Machine-learning estimates, not calculations

ZrSiO₄ (zirconium silicate) (space group I4₁/amd), (In_Zr–As_O) defect complex by surrogate HSE (remark: shallow levels aren't counted) -> (0/+1) donor level above the valence band 2.26 eV
HfO₂ (hafnium oxide) (space group Pca2₁), (Sc_Hf–Be_Hf) defect complex by ML-predicted HSE (remark: shallow levels aren't counted) -> (0/+1) donor level above the valence band 0.85 eV
wurtzite aluminum nitride, (Feᵢ–Sn_Al) defect complex by ML-estimated HSE (remark: shallow levels aren't counted) -> acceptor ionization energy (−1/0) 4.3 eV
silicon-I, (Cuᵢ–Bi_Si) defect complex by ML-estimated HSE (remark: shallow levels aren't counted) -> (+1/+2) double donor level above the valence band 0.62 eV
MgO (space group Fm-3m), As on O's site next to Ga on Mg's site by estimated HSE (remark: shallow levels aren't counted) -> (+4/+6) transition level above the valence band 0.1 eV